Approximate values from a learned model for possibly hypothetical materials.

With ML-r2SCAN+U, we obtain for the (01-12) surface of K3Mo(PO4)2 in P-3m1 (from the bulk band edges) an ionization potential (IP) of 4.60 eV.

With ML-DFT-r2SCAN, we obtain for a (100) slab of Nb2 O6 Sn1 in Pbcn, no. 60 (from the bulk band edges) an ionization potential (IP) of 5.33 eV.

With ML-DFT-HSE06, we obtain for a (10-1) slab of O6 Sb1 Sm1 Sr2 in P2₁/c, no. 14 (from the bulk band edges) (remark: 4f levels left out) an ionization potential (IP) of 6.86 eV.

With ML-DFT-HSE06, we obtain for a (001) slab of Hf1 O4 Th1 in P2₁/m, no. 11 (from the bulk band edges) an ionization potential (IP) of 7.39 eV.

With ML-DFT-r2SCAN, we obtain for a (211) slab of Al2 Ca3 F13 Rb1 in Pbca, no. 61 (from the bulk band edges) an ionization potential (IP) of 8.99 eV.

With ML-DFT-HSE06, we obtain for a (20-25) slab of Cs1 P2 Pa1 in R-3m, no. 166 (from the bulk band edges) an ionization potential (IP) of 3.68 eV.

With ML-r2SCAN+rVV10, we obtain for a (10-1) slab of B1 La1 S4 Sn1 in P2₁, no. 4 (from the bulk band edges) an ionization potential (IP) of 5.54 eV.

With ML-DFT-HSE06, we obtain for the (12-30) surface of SrCa2MgSi2O8 in P-3 (from the bulk band edges) an ionization potential (IP) of 6.48 eV.

Calculations on the (100) surface of FeSO4 in Pnma (from the bulk band edges) with ML-DFT-HSE06 yield an ionization potential (IP) of 8.07 eV.

Calculations on a (10-14) slab of C3 Ga4 in R-3m, no. 166 (from the bulk band edges) with ML-DFT-HSE06 yield an ionization potential (IP) of 4.42 eV.

With ML-DFT-HSE06, we obtain for a (201) slab of Ca2 O8 Pb3 in C2/m, no. 12 (from the bulk band edges) an ionization potential (IP) of 7.58 eV.

Calculations on a (10-3) slab of Al1 In1 Se2 in Cm, no. 8 (from the bulk band edges) with ML-r2SCAN+rVV10 yield an ionization potential (IP) of 5.20 eV.

Calculations on a (-112) slab of C₂₆H₄₀FeN₂O₂ in P-1, no. 2 (from the bulk band edges) with ML-DFT-r2SCAN yield an ionization potential (IP) of 4.24 eV.

Calculations on a (10-10) slab of Ge2 Mo1 N4 in P6₃/mmc, no. 194 (from the bulk band edges) with ML-DFT-r2SCAN yield an ionization potential (IP) of 4.88 eV.

Calculations on the (102) surface of Cd2SeS in I-42d (from the bulk band edges) with ML-DFT-HSE06 yield an ionization potential (IP) of 6.46 eV.

Calculations on a (31-1) slab of Ba2 Cu2 Te5 Th1 in C2/m, no. 12 (from the bulk band edges) with ML-DFT-HSE06 yield an ionization potential (IP) of 4.59 eV.